A fitted model's guesses for known or invented materials (not simulated directly).

[ML-r2SCAN+rVV10 with HSE06 band edges] Sr2PdO3(101) [Immm]/PbClF(001) [P4/nmm] heterointerface: valence-band edge of Sr2PdO3 above that of PbClF = 3.49 eV
[ML-r2SCAN+rVV10 with HSE06 band edges] PrOI(001) [P4/nmm]/Te3SeO8(001) [P-1] heterointerface (remark: 4f levels left out): valence-band edge of PrOI above that of Te3SeO8 = 0.05 eV